To the reader: each result here is what a machine-learned model estimates the named functional would give, not a calculation or measurement. Some random noise has been added.

If you need the defect-pair binding energy (all species neutral, positive for attraction) for the Ru interstitial next to one Al atom in an interstitial position in Si, estimated HSE06 gives about 1.09 eV.
Going by estimated r2SCAN+rVV10, the relaxed interfacial work of separation for Ru(0001) deposited over N at an areal density of 7.7 nm^-2 on MnP-type IrSi(011) (remark: this method has passed no lab check, and failed one on pairs that react) should be 2.1 J/m2.
Question: For Bi on the Si sublattice at the SiGe(001) face beneath a layer of VRh3 (relaxed from COD 1523066) (remark: an idealized interface), what is the solute segregation energy (energy with the dopant at its preferred interface site less that with it in the semiconductor) in estimated r2SCAN? Answer: -1.6 eV.
We report the estimated r2SCAN segregation energy per dopant atom for an interface between V3Ge (relaxed from COD 1538974) and Si(001) containing the Ni interstitial (remark: an idealized interface) as -1.80 eV.
As for SiGe (F-43m) with one Mg atom in place of a host Ge atom sitting right next to N at an interstitial site, the binding energy (separated minus paired, all defects neutral) with estimated HSE06 comes out at about 2.31 eV.
For Nb at an interstitial site at the junction of Mg and SiGe(110) (remark: an idealized interface), estimated r2SCAN gives the interface segregation energy as -1.3 eV.
Evaluating the pairwise binding energy for a defect pair in Ge (Fd-3m) with the Cu_Ge substitutional defect next to one Mn atom in an interstitial position (remark: all defects neutral) with estimated HSE06 gives 2.0 eV.
Using estimated r2SCAN, we find that the segregation energy per atom (most stable interface position minus a position inside the semiconductor) for an interstitial O atom placed at the LaGe (relaxed from COD 7222537)-on-Si(111) interface (remark: an idealized interface) is -0.85 eV.
Turning to a single H interstitial paired with substitutional C on the Si site at nearest-neighbour distance in SiGe, ordered as zinc blende (the real alloy is random), the estimated HSE06 pair binding strength (energy by which the neutral pair lies below its separate neutral constituents) amounts to 1.9 eV.
The defect binding energy (pair and separate parts all uncharged, positive means bound) that estimated HSE06 assigns to Ge (Fd-3m) containing one Cd atom in place of a host Ge atom and a substitutional Te atom as nearest neighbours is about 2.2 eV.
Evaluating the bulk-to-interface transfer energy (dopant energy at the best interface site minus that in the semiconductor) for the Ge_Si substitutional defect at the buried interface of V3Ge-covered Si(111) (remark: an idealized interface) with estimated r2SCAN gives -0.11 eV.
We consider an interface holding 7.6 atoms/nm² of H between Cr(110) and bixbyite-type Y2O3(110) (remark: not checked against measurements), for which the estimated r2SCAN separation energy per unit area (after relaxation, impurity kept on the side that minimizes the energy) is 0.68 J/m².
In estimated HSE06, the binding energy (cost of moving the two defects far apart, all species neutral) associated with substitutional Sb on the O site adjacent to the O monovacancy in monoclinic ZrO2 is 3.1 eV.
With estimated r2SCAN, the work of separation after relaxation for the interface between NiAl(110) and Sc-ended ScB2(11-21) (aluminium diboride structure) containing a sheet density of 3.6e14 Zr atoms per cm² (remark: not checked against measurements) is 2.5 J/m2.
Within the estimated HSE06 approximation, the binding energy (separated minus paired, all defects neutral) for an extra Nb atom between lattice sites directly beside Zr on the Zn sublattice in zinc-blende ZnSe takes the value 1.7 eV.
Q: What is the estimated HSE06 neutral complex binding energy for one Na atom in an interstitial position and substitutional Ca on the Ge site in adjacent positions in the Ge (Fd-3m) lattice? A: about 1.69 eV.
